Surrogate-model predictions for materials that may not exist (not simulated directly).

## CuInTiS₃ (Cmcm)
ML-r²SCAN results
plasma energy: 0.40 eV